Surrogate-model predictions

Formula, Method, Remark, Work of separation [J/m2]
α-Pt₂Si (100) on an orthorhombic Sr₃Sn₂O₇ (100) substrate, surrogate r²SCAN+rVV10, this method failed a lab check: work of separation, 1.17